# A fitted model's guesses for possibly hypothetical materials

We ran ML-r2SCAN+U on BaFeInO4 [Cmcm] and found that its distance to the next conduction band of its spin is 0.8 eV. We ran ML-r2SCAN on the (310) surface of GaF3 [P4/mbm] and found that its filled surface states above valence top is 2.3 eV. We ran ML-r2SCAN+rVV10 on Ag7Pd2Se6S [Ibca] and found that its permittivity at 633 nm (ε1) is 1. When Nb2Cr4In2Ru2O23 [P-1] is calculated with ML-r2SCAN+U, the net moment is 0.00 μB per atom. When Sr2Sn3Ag2 [C2/m] is calculated with ML-r2SCAN+rVV10, the cohesive energy is 3.3 eV/atom. When TiVCP [P-6m2] is calculated with ML-r2SCAN, the interband ε2 (1.5 eV) is 30. When Zr2V2CuCo [Amm2] is calculated with ML-r2SCAN, the rms Fermi velocity is 1.6 ×10⁵ m/s. When ordered NaSr0.5Ca0.5ScF6 [P-1] is calculated with ML-r2SCAN, the highest polar longitudinal frequency is 592 cm-1. When C14H12BrFO [P-1] is calculated with ML-r2SCAN+rVV10, the distance to the next conduction band is 0.1 eV. We ran ML-r2SCAN on ordered Te2Se0.4S0.6Mo4C [P1] and found that its states at the Fermi level is 0.28 per eV per atom. We ran ML-r2SCAN+rVV10 on a film of Cu2CdGeTe4(110) (I-42m) on SrS(100) (Fm-3m) and found that its shortest distance across is 2.2 Å. We ran ML-r2SCAN on Mg5Hf3N8 [R-3m] and found that its interband ε2 (1.5 eV) is 1.1.